Estimated by a model fitted to DFT

| compound | theory | remark | work of separation (WoS) [J m⁻²] |
|---|---|---|---|
| orthorhombic Ba2ZnBi2(110) covered by cubic NiMnSb(111) | estimated r²SCAN+rVV10 | this method failed a lab check: work of separation | 1.1 |
| orthorhombic BaZnF4(110) covered by trigonal Sm2O2S(01-11) | estimated r²SCAN+rVV10 | - | 1.1 |
| rhombohedral CsICl2(10-11) covered by hexagonal Hf(0001) | estimated r²SCAN+rVV10 | this method failed a lab check: work of separation | 2.5 |
| anti-ThCr2Si2-type Gd2BiO2(001) covered by cubic TiN(100) | estimated r²SCAN+rVV10 | - | 2 |